Surrogate-model predictions

We ran ML-estimated r2SCAN on Br_i^+1 in SiO2 in P3221 (α-quartz) and found that its energy barrier for diffusion (excluding formation) is 0.52 eV.
When I on O's site next to Se on O's site in crystalline InGaZnO4, with Ga and Zn ordered in rows is calculated with estimated HSE06, the binding energy for all-neutral constituents is 0.23 eV.
When Te hopping via vacancies in Y3Al5O12 in Ia-3d (garnet, on O's site, paired with a vacancy of O, charge +2) is calculated with estimated r2SCAN, the migration barrier is 3.08 eV.
We ran ML-HSE06 on Bi on the Si site paired with a Br_Si substitution in 3C-SiC (remark: shallow levels aren't counted) and found that its transition level above valence band (+2/+1) is 1.76 eV.
When the 1NN complex of Cu at an interstitial site with Li at an interstitial site in polar orthorhombic HfO2 is calculated with ML-estimated HSE06 (remark: shallow levels aren't counted), the energy of the -2/-4 transition above the valence band top is 6 eV.
When a nearest-neighbor pair of boron at a silicon site and a silver atom occupying a germanium site in zinc-blende SiGe in F-43m (an ordered alloy) is calculated with ML-predicted HSE06, the binding energy evaluated at mid-gap is 0.15 eV.
When Mg at a site normally held by Hf directly beside K occupying one Si site in HfSiO4 in I41/amd is calculated with ML-predicted HSE06 (remark: shallow levels aren't counted), the ε(-4/-5) − E_V is 3.93 eV.
When Hf on Si's site next to Nb on Si's site in β-Si3N4 is calculated with estimated HSE06, the binding energy (Fermi level at the valence band's top) is 0.21 eV.